Machine-learning estimates, not calculations

Q: What does ML-predicted HSE06 give for interstitial Cd (Cd_i) diffusion in monoclinic hafnium dioxide in P2_1/c (monoclinic, neutral charge state)?
A: The migration barrier is 2.17 eV.

Q: What does ML-HSE06 give for a substitutional Mn impurity at the Ga site neighboring a substitutional O impurity at the As site (Mn_Ga–O_As) in zincblende gallium(III) arsenide?
A: The binding energy (n-type limit, EF = Ec, positive means attraction) is 0.36 eV.

Q: What does estimated HSE06 give for a substitutional Ge impurity at the C site neighboring a substitutional Ge impurity at the Si site (Ge_C–Ge_Si) in 4H-silicon carbide (remark: shallow levels aren't counted)?
A: The trap level Et − Ev (+1/0) is 0.37 eV.

Task: estimate the ML-r²SCAN result for diffusion of N-site Cu via N vacancies in hexagonal tantalum mononitride in P-6m2 (WC-type).
Answer: migration barrier 4.73 eV

Q: What does estimated HSE06 give for a substitutional Sn impurity at the Ga site neighboring a Li interstitial (Sn_Ga–Li_i) in wurtzite gallium(III) nitride?
A: The binding energy ((Sn_Ga-Li_i)[+2] formed from Sn_Ga[+1] + Li_i[+1], positive means attraction) is -0.45 eV.

Q: What does ML-r²SCAN give for diffusion of Ti-site Re via Ti vacancies in tetragonal titania in P4_2/mnm (rutile, 1- charge state)?
A: The migration barrier is 2.43 eV.

Task: estimate the ML-HSE06 result for As on Si's site next to interstitial K in alpha-quartz SiO2 in P3221.
Answer: binding energy (neutral pair from neutral constituents, positive means attraction) 4.86 eV

Q: What does surrogate HSE06 give for a substitutional C impurity at the O site neighboring a N interstitial (C_O–N_i) in α-quartz germanium oxide in P3_121?
A: The binding energy ((C_O-N_i)[+1] formed from C_O[0] + N_i[+1], positive means attraction) is 3.87 eV.

Task: estimate the ML-HSE06 result for a C interstitial neighboring a F interstitial (C_i–F_i) in sapphire (aluminium oxide).
Answer: binding energy (n-type limit, EF = Ec, positive means attraction) 0 eV

Task: estimate the ML-predicted HSE06 result for a substitutional Sb impurity at the Sc site neighboring a vacant O site (Sb_Sc–Va_O) in bixbyite scandium(III) oxide.
Answer: binding energy ((Sb_Sc-Va_O)[−3] formed from Sb_Sc[−2] + Va_O[−1], positive means attraction) 1.88 eV

Task: estimate the surrogate HSE06 result for a substitutional Mo impurity at the Al site neighboring a substitutional Ti impurity at the Al site (Mo_Al–Ti_Al) in wurtzite aluminum nitride in P6_3mc (remark: shallow levels aren't counted).
Answer: trap level Et − Ev (+1/0) 3.34 eV

Task: estimate the ML-HSE06 result for Ba on Zr's site next to interstitial Be in monoclinic ZrO2 in P21/c (remark: shallow levels aren't counted).
Answer: trap depth Ec − Et (0/−2) 0.56 eV

Task: estimate the ML-estimated r²SCAN result for interstitial Ag (Ag_i) diffusion in cubic silicon in Fd-3m (diamond-cubic, neutral charge state).
Answer: migration barrier 0.36 eV

Task: estimate the ML-estimated HSE06 result for a substitutional Al impurity at the Si site neighboring a substitutional C impurity at the O site (Al_Si–C_O) in zircon-type hafnium orthosilicate.
Answer: binding energy ((Al_Si-C_O)[−3] formed from Al_Si[−1] + C_O[−2], positive means attraction) -1.31 eV

Q: What does ML-estimated HSE06 give for a substitutional Mg impurity at the Si site neighboring a substitutional Mn impurity at the Si site (Mg_Si–Mn_Si) in beta-silicon nitride?
A: The binding energy ((Mg_Si-Mn_Si)[−1] formed from Mg_Si[−1] + Mn_Si[0], positive means attraction) is 1.38 eV.

Q: What does ML-HSE06 give for a substitutional Ca impurity neighboring a Li interstitial (Ca_Ge–Li_i) in diamond-cubic germanium (remark: shallow levels aren't counted)?
A: The trap depth Ec − Et (+1/−1) is 0.67 eV.